Machine-learning estimates, not calculations

ML-HSE06 run on α-Al2O3, In on Al's site next to Sn on Al's site (remark: shallow levels aren't counted) finished: transition level below conduction band (+1/-1) = 2.39 eV
surrogate HSE06 run on beta-Si3N4, first-neighbour pair formed by Sn occupying one Si site and Mn occupying one Si site (remark: shallow levels aren't counted) finished: transition level for -1/-2 relative to the VBM = 3.36 eV
ML-estimated HSE06 run on rhombohedral LaAlO3, 1NN complex of Ca at a site normally held by La with Sn occupying one La site finished: fixed-charge binding energy (q = -2) = -0.05 eV
surrogate HSE06 run on tetragonal ZrO2, Pd_i [+4] finished: migration barrier = 2.72 eV